# Surrogate-model predictions (not first-principles results)

When KLuZn4Cd3Te9 (P2/c) is calculated with ML-r2SCAN+rVV10 shifted to the HSE06 gap, the refractive index at 589 nm is 3.06.